{"formula": "La2Sn5/4H-SiC (0001) Schottky contact", "xc": "ML-DFT-r2SCAN", "interface energy [J/m²]": 1.5}
{"formula": "ZrSi2/ZnO (0001) Schottky contact", "xc": "ML-DFT-r2SCAN", "interface energy [J/m²]": -3.0}